Surrogate-model predictions

crystal	method	remark	work of separation [J/m²]
ZrTe (10$\bar{1}$1) [P$\bar{6}$m2]/LaSeF (0001) [P6$_{3}$/mmc] junction	estimated r²SCAN+rVV10	this method failed a lab check: work of separation	1.13
ZrSi$_{2}$ (001) [Cmcm]/TiC (100) [Fm$\bar{3}$m] junction	estimated r²SCAN+rVV10	-	2.63
Pbcn W2C(101) on Pnma PtSi(100)	estimated r²SCAN+rVV10	-	4.22
Hf (0001) [P6$_{3}$/mmc]/Mo (100) [Im$\bar{3}$m] junction	estimated r²SCAN+rVV10	-	4.96
Fm-3m HoTe(100) on P4/mbm Mo3B2(100)	estimated r²SCAN+rVV10	-	2.58
IrGe$_{4}$ (0001) [P3$_{1}$21]/VTc (110) [Pm$\bar{3}$m] junction	estimated r²SCAN+rVV10	-	3.78
ThTe (111) [Pm$\bar{3}$m]/TiAl$_{3}$ (101) [I4/mmm] junction	estimated r²SCAN+rVV10	-	2.74
Fm-3m TiC(100) on P-43m Cu3TaS4(100)	estimated r²SCAN+rVV10	this method failed a lab check: work of separation	0.81
P-3m1 La2O2Se(01-11) on F-43m AlAs(100)	estimated r²SCAN+rVV10	-	1.2
Re(0001) on YTaO4(−111) (M′-fergusonite structure)	estimated r²SCAN+rVV10	this method failed a lab check: a work of adhesion's change between two substrates	1.5
SrZnO$_{2}$ (100) [Pnma]/Bi$_{2}$O$_{2}$S (110) [Pnnm] junction	estimated r²SCAN+rVV10	-	0.66
ZnSe (100) [F$\bar{4}$3m]/SnF$_{4}$ (001) [I4/mmm] junction	estimated r²SCAN+rVV10	-	0.5